Surrogate-model predictions for known or invented materials (not calculations):

Q: What does ML-r2SCAN give for a neutral Zn vacancy defect in Ru-Pt-Zn compound RuPtZn2 [Cmcm] (Zn-rich)?
A: The formation energy is 1.6 eV.